Surrogate-model predictions

1. film of monoclinic TaSb2(001) on monoclinic InTaO4(110): surrogate r²SCAN+rVV10 (remark: this method failed a lab check: work of separation) ideal work of separation 2.34 J m-2
2. film of cubic CdSe(100) on monoclinic Cu2SiS3(010): surrogate r²SCAN+rVV10 ideal work of separation 0.3 J m-2
3. film of orthorhombic SrSn(001) on tetragonal Zr5Te4(110): surrogate r²SCAN+rVV10 ideal work of separation 0.8 J m-2
4. film of hexagonal Mg(0001) on high-temperature BaSiO3(001): surrogate r²SCAN+rVV10 (remark: this method failed a lab check: work of separation) ideal work of separation 0.67 J m-2
5. film of hexagonal Co(0001) on rhombohedral SrZrN2(10-14): surrogate r²SCAN+rVV10 (remark: this method failed a lab check: work of separation) ideal work of separation 1.18 J m-2
6. Pnma Ni3B(010) on Pm-3m CoAl(110): surrogate r²SCAN+rVV10 ideal work of separation 4.51 J m-2
7. film of D019 Ti3Al(0001) on orthorhombic BaAg2(011): surrogate r²SCAN+rVV10 ideal work of separation 1.93 J m-2
8. Pnma CaSnO3(001) on Pnma NdRhO3(001): surrogate r²SCAN+rVV10 ideal work of separation 3.1 J m-2
9. film of β-Ta2N(10-10) on tetragonal BaSe3(001): surrogate r²SCAN+rVV10 (remark: this method failed a lab check: work of separation) ideal work of separation 2.8 J m-2
10. film of tetragonal FePd(001) on cubic Fe(100): surrogate r²SCAN+rVV10 ideal work of separation 5.3 J m-2
11. film of tetragonal MoSi2(001) on face-centered cubic Pb(110): surrogate r²SCAN+rVV10 ideal work of separation 1.46 J m-2
12. film of cubic ZnSe(110) on hexagonal K3P(0001): surrogate r²SCAN+rVV10 ideal work of separation 0.35 J m-2
13. film of tetragonal Ba3In2O6(001) on cubic CdTe(100): surrogate r²SCAN+rVV10 ideal work of separation 0.54 J m-2
14. film of rutile-type RuO2(110) on cubic ZrO2(111): surrogate r²SCAN+rVV10 (remark: this method failed a lab check: work of separation) ideal work of separation 1.34 J m-2
15. film of monoclinic TaAs2(10-1) on hexagonal NbSe2(0001): surrogate r²SCAN+rVV10 ideal work of separation 0.45 J m-2
16. C2/m Ni3Sn4(20-1) on Pm-3m FeCo(110): surrogate r²SCAN+rVV10 ideal work of separation 3.41 J m-2
17. film of monoclinic HfSe3(001) on orthorhombic AlInN2(100) [wurtzite (11-20)]: surrogate r²SCAN+rVV10 ideal work of separation 0.49 J m-2
18. film of hexagonal MoP(0001) on hexagonal Zr(0001): surrogate r²SCAN+rVV10 ideal work of separation 5.48 J m-2
19. film of hexagonal Nb2GaC(0001) on cubic ErSb(100): surrogate r²SCAN+rVV10 ideal work of separation 2.68 J m-2
20. film of orthorhombic LaOS(201) on cubic GeTe(100): surrogate r²SCAN+rVV10 ideal work of separation 0.83 J m-2
21. film of cubic LaH2(110) on cubic ScAl3(111): surrogate r²SCAN+rVV10 ideal work of separation 1.24 J m-2
22. P63/mcm Ta5N6(10-10) on I4/mmm Hf3Te2(001): surrogate r²SCAN+rVV10 ideal work of separation 1.2 J m-2
23. N-ended ε-Fe2N-structured Ta2N(0001) with a Li(110) overlayer: surrogate r²SCAN+rVV10 (remark: this method has passed no lab check, and failed one on pairs that react) ideal work of separation 2.77 J m-2
24. film of orthorhombic PtGe(011) on rhombohedral MoB2(10-11): surrogate r²SCAN+rVV10 ideal work of separation 2.98 J m-2